Compound, Method, Remark, Static relative permittivity ε_r
amorphous Hf-Si-Al-O (cation ratio Hf:Si:Al = 60:31:9), ML-r2SCAN, a learned potential made the glass, 11.9
amorphous Si62Mo31Ge7 oxide, ML-r2SCAN, a learned potential made the glass, 5.66
amorphous Al49Hf33La18 oxynitride with 10% N, ML-r2SCAN, a learned potential made the glass, 15.7
amorphous Si30.1Al6.6O50N13.3, ML-r2SCAN, a learned potential made the glass, 5.30
amorphous Si-Nb-Al-Na-O (cation ratio Si:Nb:Al:Na = 48:21:20:11), ML-r2SCAN, a learned potential made the glass, 6.79
amorphous Si-K-B-O (cation ratio Si:K:B = 55:35:10), ML-r2SCAN, a learned potential made the glass, 5.61
amorphous Si56Sn29Mg15 oxynitride with 50% N, ML-r2SCAN, a learned potential made the glass, 11.8
amorphous Zn42Ga34Te24 oxide, ML-r2SCAN, a learned potential made the glass, 13.4
amorphous Ge64Sn34Ga2 oxide, ML-r2SCAN, a learned potential made the glass, 9.1
amorphous Si-Al-B-Ti-O (cation ratio Si:Al:B:Ti = 56:25:10:9), ML-r2SCAN, a learned potential made the glass, 5.12
amorphous Ta-Mg-Al-O (cation ratio Ta:Mg:Al = 72:23:5), ML-r2SCAN, a learned potential made the glass, 16.4
amorphous Ba48Si43Zr9 oxide, ML-r2SCAN, a learned potential made the glass, 11.6